Machine-learning estimates, not calculations

## NbPd3(001) [I4/mmm]/Na(100) [Im-3m] junction
estimated r²SCAN+rVV10 results
separation work: 1.52 J m-2

## LuRh2(100) [Fd-3m]/NbGa3(001) [I4/mmm] junction
estimated r²SCAN+rVV10 results
separation work: 3.94 J m-2

## Zr5Te4(100) [I4/m]/CrB4(100) [Pnnm] junction
estimated r²SCAN+rVV10 results
separation work: 1.86 J m-2

## LaMg2(111) [Fd-3m]/La(0001) [P63/mmc] junction
estimated r²SCAN+rVV10 results
separation work: 1.78 J m-2